## Ag3SeNO6 (Fddd, #70)
ML-HSE06 results
estimated minimum direct energy gap: 2.58 eV

## Zr2Co2O7 (Fd-3m, #227)
ML-HSE06 results
estimated minimum direct energy gap: 3.14 eV

## SiAsO4F (Pnma, #62)
ML-HSE06 results
estimated minimum direct energy gap: 5.66 eV

## O14H18Br4GeN2 (C2/m, #12)
ML-r2SCAN+rVV10 results
estimated minimum direct energy gap: 3.63 eV

## RbNbO2 (P63/mmc)
ML-GW (G₀W₀@r2SCAN) results
estimated minimum direct energy gap: 2.22 eV

## Bi4Rb2S7 (P-1, #2)
ML-HSE06 results
estimated minimum direct energy gap: 2.23 eV

## ordered CaBr2.5Cl0.5 (Pm, #6)
ML-HSE06 results
estimated minimum direct energy gap: 3.40 eV

## SnPtSe (P2_13, #198)
ML-r2SCAN results
estimated minimum direct energy gap: 0.91 eV